{"compound": "Ti₂NiIr₂GaZn₂", "space_group": "P-4m2, no. 115", "method": "ML-r²SCAN", "predicted energy band gap [eV]": 0.00}